Ta(110) on LiYF4(112) (scheelite structure) by ML-r2SCAN+rVV10 (remark: this method failed a lab check) => work of separation 0.77 J/m²